Surrogate-model predictions for possibly hypothetical materials:

Calculations on monoclinic RbNa8La3P6 (C2/c, no. 15) with ML-r2SCAN + spin-orbit coupling yield a conduction-electron spin splitting of 0.0 meV.
With ML-r2SCAN + spin-orbit coupling, we obtain for monoclinic FeGa2Al (P2/m, no. 10) a conduction-electron spin splitting of 0.0 meV.
With ML-r2SCAN + spin-orbit coupling, we obtain for triclinic Be2Zn2SiSnH16O16 (P-1, no. 2) a conduction-electron spin splitting of 0.0 meV.
Calculations on trigonal zirconium tungstate (P-3m1, no. 164) with ML-r2SCAN + spin-orbit coupling yield a conduction-electron spin splitting of 0.0 meV.